These calculated values have been blurred a little, so none is exact

approximate r2SCAN run on SiC [F-43m], interstitial Zn diffusion, 3C, charge +2 finished: hopping barrier for long-range diffusion (in all three dimensions) = 1.79 eV
approximate r2SCAN run on Al2O3 [C2/m], C migration by the interstitial mechanism, θ-phase, charge -2 finished: migration barrier (along [0 1 0]) = 0.54 eV
approximate r2SCAN run on orthorhombic YF3, +5 state of P in interstitial configuration (remark: 1 of the search's elastic bands or relaxations gave no result, which could hide a lower path) finished: hopping barrier for long-range diffusion (along [0 1 0]) = 2.43 eV
approximate HSE06 run on GaP [F-43m], Sn_Ga–V_Ga complex in charge state -2, zinc-blende finished: migration barrier (in all three dimensions) = 1.79 eV
approximate r2SCAN run on In0.5Ga0.5As, with In and Ga in alternate (001) planes (the real alloy is mostly random), interstitial Br atom [+1] finished: migration barrier (within the (0 0 1) plane) = 1.1 eV
approximate r2SCAN run on GaAs, +1 state of the P interstitial, zinc-blende finished: kinetic barrier to long-range diffusion (in all three dimensions) = 0.49 eV